Machine-learning estimates, not calculations

Q: What does ML-r2SCAN+rVV10 give for a film of B20 PdGa(100) on tetragonal Fe2B(001)?
A: The work of separation is 3.33 J/m2.

Task: estimate the ML-r2SCAN+rVV10 result for a film of orthorhombic SrCaGe(001) on orthorhombic SrSi6N8(010).
Answer: work of separation 1.63 J/m2

Task: estimate the ML-r2SCAN+rVV10 result for a film of cubic Cu3NbSe4(100) on cubic GaP(110).
Answer: work of separation 0.62 J/m2

Q: What does ML-r2SCAN+rVV10 give for a film of hexagonal Hf(0001) on β-Ta2N(0001)?
A: The work of separation is 6.06 J/m2.